monoclinic Y5Al4 (P2_1/c) by ML-r2SCAN meta-GGA -> plasma energy 1.61 eV
cubic Al2V6Zn2MoRu (Pm-3) by ML-r2SCAN meta-GGA -> plasma energy 1.90 eV
orthorhombic AcTh2P3 (Immm) by ML-r2SCAN meta-GGA -> plasma energy 4.45 eV
tetragonal Ta2CoCa (I4/mmm) by ML-r2SCAN meta-GGA -> plasma energy 3.21 eV
orthorhombic MnRu5 (Cmmm) by ML-r2SCAN meta-GGA -> plasma energy 4.71 eV
monoclinic La3PtIn3 (C2/m) by ML-r2SCAN meta-GGA -> plasma energy 2.19 eV
YTiNb2 (P4/mmm) by ML-r2SCAN meta-GGA -> plasma energy 4.38 eV
Sc3Pd4In (P4/mmm) by ML-r2SCAN meta-GGA -> plasma energy 5.25 eV
tetragonal MgAu4Ta3 (P4/mmm) by ML-r2SCAN, from the Fermi surface -> mean plasma frequency 5.67 eV
Hf3Zr3CuBi2 (P-62m) by ML-r2SCAN meta-GGA -> plasma energy 3.00 eV
TlV2Br6 (C2/m) by ML-r2SCAN+U+rVV10 -> plasma energy 0.55 eV
cubic Sc6Cu7Ga16 (Fm-3m) by ML-r2SCAN, from the Fermi surface -> mean plasma frequency 2.82 eV
Ta2Ge3Mg4 (C2/m) by ML-r2SCAN meta-GGA -> plasma energy 3.09 eV
orthorhombic NbV4Ga3 (Cmmm) by ML-r2SCAN meta-GGA -> plasma energy 2.57 eV
LaPd6Zn (P4/mmm) by ML-r2SCAN meta-GGA -> plasma energy 3.76 eV
Sr2GaSi2Au (Pnma) by ML-r2SCAN meta-GGA -> plasma energy 2.15 eV